# Neural-network predictions for known or invented materials

With an ML model of a dielectric-dependent hybrid with spin–orbit coupling, we obtain for KNbO3/Ba0.5Pb0.5Sn0.25Ti0.75O3 on CaTiO3(001) (remark: this method failed a lab check) a valence band discontinuity ΔE_v (positive if higher in KNbO3) of -1.07 eV.